bilayer Nb2AgS4
functional: ML-r2SCAN+rVV10
remark: this method failed a lab check
W_sep: 0.406 J/m2

bilayer CoBr3
functional: ML-r2SCAN+rVV10
remark: this method failed a lab check
W_sep: 0.224 J/m2

bilayer CrSe2
functional: ML-r2SCAN+rVV10
remark: this method failed a lab check
W_sep: 0.441 J/m2

bilayer InOCl
functional: ML-r2SCAN+rVV10
remark: this method failed a lab check
W_sep: 0.211 J/m2